HfTiOs2 in Fm-3m by ML-r2SCAN meta-GGA → intraband plasma frequency 3.02 eV
Ca2OsS3 in Cmc21, S on Os's site by ML-HSE06 hybrid DFT (remark: further charges may be stable) → ε(+1/0) − E_v 0.38 eV